Am₂BaLi₂O₂₃Pr₂W₅ (#2); ML-r2SCAN; electronic dielectric permittivity εel (r2SCAN meta-GGA): 4.35
amorphous SiO₂/HfO₂ interface modified by an oxide layer of 75 at.% Y and 25 at.% V on a cation basis; ML-r2SCAN (remark: a learned potential made the glass; this method failed a lab check; the HfO2 is largely crystalline); change in threshold voltage: -0.314 V
a-SiO₂/a-HfO₂ (oxide layer: 50% Ge + 50% V, 10.9×10¹⁴ cations/cm²); ML-r2SCAN (remark: a learned potential made the glass; this method failed a lab check; the HfO2 is largely crystalline); change in threshold voltage: -0.179 V
Ga₄Ge₃Se₄Si (#166), neutral V_Ge center, at the Ge-rich extreme; ML-r2SCAN+rVV10; defect formation enthalpy ΔHf: 2.58 eV
As₂InK₂Li (#64), Ba_K center; ML-DD-RSH-CAM (remark: further charges may be stable); transition level ε(0/1+) measured from the VBM: 1.70 eV
O₅Sc₂Ti (#62), Nb_Ti center, growth conditions giving the lowest defect formation energy; ML-r2SCAN with HSE06 band edges (remark: further charges may be stable); defect formation energy with EF halfway between the VBM and CBM: -0.18 eV
O₈P₂RbV (#36); ML-r2SCAN; electron effective mass: 2.8 m₀
Si2Ag15Sn3 (I-43m); ML-r2SCAN; room-temperature resistivity: 22.7 micro-ohm cm
C₄Hf₂In₃(10-10) (#194); ML-r2SCAN; work function: 3.88 eV
PdZrS4 (P-3m1), temperature: 300; ML-r2SCAN+rVV10; average LTC at 300 K excluding isotope scattering, from r2SCAN Boltzmann transport calculations: 17.3 W/(m K)
amorphous SiO₂/HfO₂ interface modified by an oxide layer of 75 at.% Ce and 25 at.% Pr on a cation basis; ML-r2SCAN (remark: a learned potential made the glass; this method failed a lab check; the HfO2 is largely crystalline); change in threshold voltage: -0.500 V
C₂CrNb(10-14) (#166); ML-r2SCAN; work function: 4.05 eV